Crystal, Space group, System, Functional, Remark, Result
Ag4Hf3S8 (silver hafnium sulfide), P2_13, "Ag_{Hf} defect, Δμ at the growth limit of lowest defect ΔH_f", ML-r²SCAN with HSE06 band edges, further charges may be stable, formation energy with Fermi level in mid gap 0.86 eV
TiNi3Sb4, P3m1, -, ML-r²SCAN+rVV10, -, formation energy -0.32 eV per atom
intermetallic Fe4Ni2Ir3, C2/m, -, ML-DFT (r2SCAN), -, predicted band gap 0.00 eV
AgPt4Te8 (silver platinum telluride), F-43m, (110) surface plane, ML-DFT (r2SCAN), -, work function 4.82 eV
PbZr0.25Ge0.75O3/LaLuO3 on KTaO3(001), -, -, an ML model of a dielectric-dependent hybrid + SOC, this method failed a lab check, electron barrier from the first layer into the second 3.37 eV
Al2ZrClF11, P6_3, -, ML-GW (G0W0@r²SCAN), -, predicted band gap 7.63 eV
silver aluminum oxide, P6_3/mmc, N_{O} defect, ML-r²SCAN with HSE06 band edges, further charges may be stable, transition level above valence band (0/-1) 1.13 eV
melt-quenched amorphous 65.5BaO·21.2B2O3·13.3SnO2, -, -, ML-r²SCAN+rVV10, a learned potential made the glass, Young's modulus 43.9 GPa
RuB2(110) (ruthenium diboride structure)/Ta(110) interface, -, -, ML-r²SCAN+rVV10, this method failed a lab check, work of separation 5.18 J/m²
Ta2PdRuSn2, I-42d, -, ML-DFT (r2SCAN), -, static dielectric constant 29.4
strontium fluorapatite (S-FAP), -, V_{Sr} defect, ML-r²SCAN with HSE06 band edges, further charges may be stable, transition level above valence band (0/-1) 1.24 eV
Li4NiSb (lithium nickel antimonide), P2_1/m, -, ML-DFT (r2SCAN), -, plasma frequency 3.42 eV
Sr2Ag8RuF16, Pc, -, ML-hybrid DFT (HSE06), -, predicted band gap 1.85 eV
Ca2AsI(0001)/AlSe(0001) (R3m) interface, -, -, ML-r²SCAN+rVV10 with HSE06 band edges, -, valence offset (film less substrate) 0.32 eV
Zn3Sb2TiO8, C2/m, -, ML-hybrid DFT (HSE06), -, predicted band gap 3.18 eV
ScZr2P3 (scandium zirconium phosphide), Pnma, -, ML-DFT (r2SCAN), -, plasma frequency 4.56 eV
Li4Y3BiO8 (lithium yttrium bismuth oxide), Pm, (001) surface plane, ML-RPBE, -, adsorption energy of H by RPBE 0.40 eV
YB3O6, P21/c, (001) surface, ML-r²SCAN+rVV10, -, ionization energy 6.92 eV
K2TlSc3F12 (potassium thallium scandium fluoride), R-3m, -, ML-DFT (r2SCAN), -, hole mass 9.9 m_e
Cu7PaLi2Se4S3, Pccn, -, ML-hybrid DFT (HSE06), -, predicted band gap 1.47 eV
Pt(001) on CaTiO3(001) (orthorhombic perovskite structure), -, -, ML-r²SCAN+rVV10 with HSE06 band edges, -, electron barrier 0.82 eV
O9Te3, R3, -, ML-hybrid DFT (HSE06), -, predicted band gap 2.70 eV
"In0.125Al0.5625Ga0.3125N–AlxGa1−xN (x = 0.125) heterointerface, (0001) orientation, at the in-plane lattice constant of In0.0625Al0.9375N", -, -, ML-HSE06 + SOC, this method failed a lab check, electron barrier from the first layer into the second -0.07 eV
YRh5 on GaAs(001), -, -, ML-r²SCAN with HSE06 band edges, this method failed a lab check, electron barrier 0.57 eV
Nb2AuC (niobium gold carbide), R3m, -, ML-DFT (r2SCAN), -, formation energy -0.46 eV per atom
K8Si4Se9S3, P-1, (110) surface plane, ML-DFT (r2SCAN), -, surface energy 0.20 J/m²
Hf-terminated HfB2(0001) (aluminium diboride structure)/Ag(111) interface, -, -, ML-r²SCAN+rVV10, this method failed a lab check, work of separation 3.31 J/m²
melt-quenched amorphous Si0.59La0.41O0.216N1.053, -, -, ML-r²SCAN+rVV10, a learned potential made the glass, Young's modulus 127 GPa
Er3Pa2Sb5P2Pd2O24, P-31c, -, ML-DFT (r2SCAN), -, hole mass 9.7 m_e
NH4AsO2, P21/c, -, ML-r²SCAN+rVV10, -, formation energy -0.85 eV per atom
NaI(100)/Ba2NF(10-14) interface, -, -, ML-r²SCAN+rVV10 with HSE06 band edges, -, valence offset (film less substrate) -2.12 eV
ZrRh3/β-Ga2O3(-201) interface, -, -, ML-DFT (r2SCAN), -, interface energy 0.27 J/m²